- BaCaMgTe3 (001) surface (Pnma): ML-DFT (r2SCAN) surface energy σ 0.41 J/m²
- TlPdRhF6 (11-22) surface (P312): ML-DFT (r2SCAN) surface energy σ 0.45 J/m²
- SiSeS (001) surface (P2_1/c): ML-DFT (r2SCAN) surface energy σ 0.06 J/m²
- Cs12RhIr3F28 (Immm), (110) surface: ML-DFT (r2SCAN) surface energy σ 0.19 J/m²
- Fe5Al13Ge2 (001) surface (Immm): ML-DFT (r2SCAN) surface energy σ 1.37 J/m²
- Ti4SbN4 (105) surface (I4/mmm): ML-DFT (r2SCAN) surface energy σ 0.95 J/m²
- GeSi7As8 (21-30) surface (P3m1): ML-DFT (r2SCAN) surface energy σ 0.86 J/m²
- K3Na2IrO6 (C2/m), (201) surface: ML-DFT (r2SCAN) surface energy σ 0.47 J/m²
- TaTe4 (tantalum tetratelluride) (P4/mcc), (210) surface plane: ML-r²SCAN+rVV10 surface energy σ 0.30 J/m²
- V3Au (111) surface (Pm-3n): ML-DFT (r2SCAN) surface energy σ 2.41 J/m²
- LiMg5O8 (011) surface (C2): ML-DFT (r2SCAN) surface energy σ 1.01 J/m²
- MgHfO3 (magnesium hafnate) (Pnma), (101) surface plane: ML-DFT (r2SCAN) surface energy σ 1.42 J/m²
- Th3Cr3Se11 (2-12) surface (P1): ML-DFT (r2SCAN) surface energy σ 0.52 J/m²
- CoFe5N6 (10-2) surface (C2): ML-DFT (r2SCAN) surface energy σ 1.43 J/m²
- Hf4GaC3 (10-10) surface (P6_3/mmc): ML-DFT (r2SCAN) surface energy σ 2.21 J/m²
- Nb4Mn3Be6 (10-14) surface (R-3m): ML-DFT (LDA) surface energy σ 3.10 J/m²